Neural-network predictions for possibly hypothetical materials (not calculations):

According to ML-r2SCAN meta-GGA, hexagonal B1 Ir2 Pt1 (P63/mmc) has a total DOS at the Fermi energy calculated with SOC of 0.79 per eV per atom.